## cubic ErSb (100)/cubic Si (110), coincidence cell 2
ML-r2SCAN+rVV10 results
remark: this method failed a lab check
interfacial work of separation: 1.22 J/m^2

## Al₂NiCo₂ [Cmc2₁, orthorhombic]
ML-r²SCAN results
plasma frequency ωp: 3.59 eV